# Predictions of a model fitted to DFT (not simulated directly)

[ML-HSE06] AgRbPo (P63/mmc, No. 194): predicted band gap = 0.44 eV
[an ML model of a dielectric-dependent hybrid+SOC] Sr0.5Ca0.5TiO3/K0.5Na0.5NbO3 heterojunction on a (001) SrTiO3 substrate (remark: this method failed a lab check): electron barrier from the first layer into the second = -0.69 eV
[an ML model of a dielectric-dependent hybrid+SOC] SrHf0.5Sn0.5O3/potassium tantalate heterojunction on a (001) BaZr0.75Hf0.25O3 substrate (remark: this method failed a lab check): hole barrier from the first layer into the second = -0.65 eV
[ML-HSE06] HfNa2Si2O7 (P-1, No. 2), substitutional niobium impurity at the hafnium site (Nb_Hf) (remark: further charges may be stable): transition level above valence band (+1/0) = 3.84 eV
[ML-r²SCAN+rVV10 with HSE06 band edges] bcc vanadium (110) on α-Mg3Sb2 (10-11) (remark: this method failed a lab check): electron barrier = -0.24 eV
[ML-r²SCAN+rVV10] Ba2La3S6 (C2/m): shear modulus = 26.9 GPa
[ML-r2SCAN] NiZnO2 (Pnma) (remark: without LO-TO splitting): top optical phonon = 592 cm-1
[ML-r2SCAN] Pd2Nb7Mn27Sc3Zr3 (P-6m2, No. 187): shear modulus = 78 GPa
[ML-r2SCAN] Na4Rb2CuSi2O8 (P42/mnm): hole mass = 21.2 m_e
[ML-r²SCAN with HSE06 band edges] Mg2Y on top of silicon (100) (remark: this method failed a lab check): electron barrier = 0.12 eV
[ML-r2SCAN] titanium (Ti) (P63/mmc, No. 194), dilute-limit Ca incorporation: heat of solution from its element = 2.17 eV
[ML-r2SCAN] trivanadium silicide on top of 3C-SiC (110): interface energy = 2.13 J/m²